Estimates from a network trained on simulations for known or invented materials (not calculations)

Compound & Space group & Case & Method & Remark & Transition level ε(−/0) measured from the VBM [eV] \\
\hline
Ca$_{4}$TiN$_{4}$ & P$\bar{1}$, #2 & Li$_{Ca}$ defect & ML-DD-RSH-CAM & further charges may be stable & 0.8 \\
BaSbO$_{2}$Cl & Cmcm, #63 & K$_{Ba}$ defect & ML-r²SCAN with HSE06 band edges & further charges may be stable & 0.8 \\
Nb$_{3}$Ag$_{9}$Po$_{2}$Se$_{4}$S$_{6}$ & Cmm2, #35 & Ag$_{Nb}$ defect & ML-DFT-HSE06 & further charges may be stable & 0.5 \\
Tl$_{2}$ZnGeSe$_{2}$S$_{2}$ & Pmn2$_{1}$, #31 & V$_{Zn}$ defect & ML-r²SCAN with HSE06 band edges & further charges may be stable & 0.3 \\
LiGeS$_{3}$ & C2/m, #12 & N$_{S}$ defect & ML-r²SCAN+rVV10 with HSE06 band edges & further charges may be stable & 1.4 \\
chalcopyrite MgSnSb$_{2}$ & - & Cr$_{Sn}$ defect & ML-r²SCAN+rVV10 with HSE06 band edges & further charges may be stable & 0.5 \\
Sr$_{2}$GaGeN & P2$_{1}$/m, #11 & Al$_{Ge}$ defect & ML-DFT-HSE06 & further charges may be stable & 0.1 \\
SiS$_{2}$ & I$\bar{4}$2d, #122 & S$_{Si}$ defect & ML-DFT-HSE06 & further charges may be stable & 2.4 \\
ordered BeTe$_{0.5}$S$_{0.5}$ & I$\bar{4}$2d, #122 & Cl$_{S}$ defect & ML-r²SCAN with HSE06 band edges & further charges may be stable & 3.0 \\
AgCd2AlS4 & I-42m & Ag vacancy & ML-DFT-HSE06 & further charges may be stable & 0.3 \\
KBH4 & P42/nmc & Au on K's site & ML-DFT-HSE06 & further charges may be stable & 6.1 \\
CaMg(AsO$_{4}$)F & C2/c, #15 & C$_{O}$ defect & ML-DFT-HSE06 & further charges may be stable & 4.3 \\
ordered AgAlTe$_{0.5}$S$_{1.5}$ & C2, #5 & Mg$_{Al}$ defect & ML-r²SCAN with HSE06 band edges & further charges may be stable & 0.4 \\
YCuSc$_{4}$S$_{8}$ & R3m, #160 & Y$_{i}$ defect & ML-r²SCAN with HSE06 band edges & further charges may be stable & 2.3 \\
Sr3SnO5 & P4/ncc & interstitial Sn & ML-r²SCAN with HSE06 band edges & further charges may be stable & 3.2 \\
ordered CdSn$_{0.5}$Ge$_{0.5}$P$_{2}$ & I$\bar{4}$, #82 & In$_{Sn}$ defect & ML-r²SCAN with HSE06 band edges & further charges may be stable & 0.0 \\